Estimated by a model fitted to DFT

CuAu-I ordered In0.5Ga0.5As, Co(i)-Na(In) pair, modeled as an ordered alloy by ML-DFT-HSE06 (remark: shallow levels aren't counted) => charge-state transition level (-/0) referenced to the VBM 0.49 eV
cubic Y2O3, Si(Y)-P(Y) pair by estimated DFT-HSE06 => E_bind (neutral pair from neutral constituents, positive means attraction) 1.44 eV
Ge [Fd-3m, No. 227], Mn hopping between interstitial positions, diamond-cubic, singly positive by ML-estimated DFT-r2SCAN => migration barrier 0.34 eV
wurtzite GaN [P6_3mc, No. 186], vanadium interstitial neighboring the H interstitial by ML-estimated DFT-HSE06 (remark: shallow levels aren't counted) => charge-state transition level (3+/4+) referenced to the VBM 0.78 eV
ZnO [P6_3mc, No. 186], O-vacancy-assisted migration of O-site N, wurtzite, singly negative by ML-predicted DFT-r2SCAN => migration barrier 2.69 eV
zircon-type ZrSiO4, Mn(Zr)-Ga(Zr) pair by ML-DFT-HSE06 (remark: shallow levels aren't counted) => charge-state transition level (-/0) referenced to the VBM 1.35 eV
4H-SiC [P6_3mc, No. 186], Cl interstitial neighboring Si-site vanadium by surrogate DFT-HSE06 (remark: shallow levels aren't counted) => charge-state transition level (2-/0) referenced to the VBM 2.86 eV
HfO2 [P2_1/c, No. 14], O-vacancy-assisted migration of O-site N, monoclinic, triply positive by estimated DFT-HSE06 => migration barrier 2.09 eV
monoclinic ZrO2 [P2_1/c, No. 14], Mn(i)-Sr(Zr) pair by ML-DFT-HSE06 (remark: shallow levels aren't counted) => charge-state transition level (-/0) referenced to the VBM 3.16 eV
theta-Al2O3 [C2/m, No. 12], O(Al)-B(Al) pair by ML-DFT-HSE06 => E_bind ((B(Al)-O(Al))′′′ formed from B(Al)^× + O(Al)′′′, positive means attraction) 0.71 eV
c-Si, Co(i)-Mg(Si) pair by ML-predicted DFT-HSE06 (remark: shallow levels aren't counted) => charge-state transition level (0/+) under the CBM 0.94 eV
B1 MgO, Ni(i)-Ga(O) pair by ML-estimated DFT-HSE06 => E_bind ((Ga(O)-Ni(i))^• formed from Ga(O)^× + Ni(i)^•, positive means attraction) 1.23 eV
BeO [P6_3mc, No. 186], As hopping between interstitial positions, wurtzite, net charge +5 by ML-predicted DFT-r2SCAN => migration barrier 3.22 eV
GeO2 [P4_2/mnm, No. 136], As hopping between interstitial positions, rutile, net charge +5 by ML-estimated DFT-r2SCAN => migration barrier 1.22 eV
quartz (SiO2) [P3_221, No. 154], Li(i)-P(O) pair by ML-DFT-HSE06 => E_bind ((P(O)-Li(i))^••• formed from P(O)^•• + Li(i)^•, positive means attraction) -1.04 eV
WSe2 [P6_3/mmc, No. 194], Sb hopping between interstitial positions, bulk 2H, net charge 0 by estimated DFT-r2SCAN => migration barrier 1.03 eV
zinc-blende GaAs [F-43m], interstitial K next to interstitial K by ML-estimated DFT-HSE06 => E_bind (p-type limit, EF = Ev, positive means attraction) -0.25 eV
Si2N2O [Cmc2_1, No. 36], V(N)-Sc(Si) pair by ML-predicted DFT-HSE06 => E_bind (EF = Ev + Eg/2, positive means attraction) 1.91 eV
2H-WS2, O(S)-Lu(W) pair by ML-predicted DFT-HSE06 => E_bind ((Lu(W)-O(S))′ formed from Lu(W)′ + O(S)^×, positive means attraction) 0.66 eV
TiO2 [I4_1/amd, No. 141], As hopping between interstitial positions, anatase, singly negative by surrogate DFT-r2SCAN => migration barrier 1.13 eV
Cu2O [Pn-3m], interstitial Cl next to interstitial Cl by ML-predicted DFT-HSE06 => E_bind (neutral pair from neutral constituents, positive means attraction) 1.49 eV
diamond (C), O(i)-N(C) pair by estimated DFT-HSE06 => E_bind ((N(C)-O(i))^• formed from N(C)^• + O(i)^×, positive means attraction) 1.26 eV
β-Ga2O3 [C2/m, No. 12], V(Ga)-As(Ga) pair by estimated DFT-HSE06 => E_bind ((As(Ga)-V(Ga))^• formed from As(Ga)^•• + V(Ga)′, positive means attraction) 1.43 eV
wurtzite AlN, Mn(i)-Si(N) pair by ML-estimated DFT-HSE06 (remark: shallow levels aren't counted) => charge-state transition level (+/2+) referenced to the VBM 1.9 eV